Machine-learning estimates, not calculations

ML-predicted r²SCAN+rVV10 run on Cu(001) on IrO2(110) (remark: this method has passed no lab check, and failed one on pairs that react) finished: work of separation (WoS) = 2.5 J m⁻²